In place of calculations or measurements, all entries below give a machine-learned model's estimate of what the named method would yield. Some random noise has been added.

According to ML-predicted r2SCAN, the segregation energy for vanadium at an interstitial site where Y2O3 meets Si (001) (remark: an idealized interface; a learned potential made the glass) equals -0.11 eV.
Density functional theory with ML-predicted r2SCAN puts the segregation energy (negative when the best interface site is more stable than a site inside the semiconductor) for one C atom in an interstitial position at the interface between Pt3In and Si (110) (remark: an idealized interface) at about -1.82 eV.
With exchange and correlation described by ML-predicted r2SCAN, the interface segregation energy (referenced to the dopant inside the semiconductor, negative if the best interface site attracts it) for V2B3 on Si (001) with a substitutional Sb atom at the interface (remark: an idealized interface) is -1.08 eV.
ML-predicted r2SCAN | an extra B atom between lattice sites placed at the Ca5Si3-on-Ge (111) interface (remark: an idealized interface) | interfacial dopant segregation energy | about -3.1 eV
For a substitutional Sb atom where Hf5Ge3 meets Si (111) (remark: an idealized interface), the segregation energy (dopant energy at the best interface site minus that inside the semiconductor) at the ML-predicted r2SCAN level of theory is -0.8 eV.
The ML-predicted r2SCAN prediction for the interfacial segregation energy of the Cr/Si (111) heterointerface hosting one N atom in an interstitial position (remark: an idealized interface) is -1.63 eV.
The ML-predicted r2SCAN result for the best-site segregation energy (interface minus semiconductor interior) of ZrVSi on SiGe (110) with a single Zr interstitial at the interface (remark: an idealized interface) is -3.66 eV.
The ML-predicted r2SCAN interface segregation energy (referenced to the dopant inside the semiconductor, negative if the best interface site attracts it) for an interstitial Na atom at an interface site in the VN/Si (110) stack (remark: an idealized interface) is -2.0 eV.
With exchange and correlation described by ML-predicted r2SCAN, the segregation energy (minimum dopant energy over interface sites minus its energy within the semiconductor) for substitutional P at the Ge (001) face beneath a layer of Mo (remark: an idealized interface) is -1.5 eV.
Our ML-predicted r2SCAN estimate of the energy of segregation (dopant at the optimal interface site minus dopant in the semiconductor) for substitutional Mg where Sr (fcc) meets SiGe (001) (remark: an idealized interface) is -1.60 eV.
If ML-predicted r2SCAN is used for the Bi-on-Si substitution at the boundary between SiGe (110) and a film of K (remark: an idealized interface), the resulting best-site segregation energy (interface minus semiconductor interior) is -1.5 eV.
The ML-predicted r2SCAN value of the bulk-to-interface segregation energy for Al on a host lattice site located at the Si (001)/Ta0.7Ga0.3O2.2 boundary (remark: an idealized interface; a learned potential made the glass) is -0.9 eV.
Going by ML-predicted r2SCAN, the segregation energy per atom (most stable interface position minus a position inside the semiconductor) for the Mo/SiGe (110) heterointerface hosting one vanadium atom in an interstitial position (remark: an idealized interface) should be about -2.6 eV.
For interstitial Cl at the boundary between SiGe (001) and a film of ScSi (remark: an idealized interface), the dopant segregation energy at the ML-predicted r2SCAN level of theory is -2.9 eV.
